Machine-learning estimates for possibly hypothetical materials (not first-principles results).

Ti₂Sr₃O₇(001) surface in I4/mmm, from the bulk band edges
functional: ML-r²SCAN+U
ionization energy: 4.06 eV

AuAl₂(111)/single-layer ZrSe₂ contact
functional: ML-r²SCAN+rVV10
unrelaxed work of separation: 0.85 J/m²